Machine-learning estimates, not calculations

Compound & System & Functional & Binding energy (positive if they attract) (between neutral defects) [eV] \\
\hline
InP & substitutional aluminum on the indium site next to substitutional oxygen on the phosphorus site (Al$_\text{In}$–O$_\text{P}$) & surrogate HSE06 hybrid DFT & 0.2 \\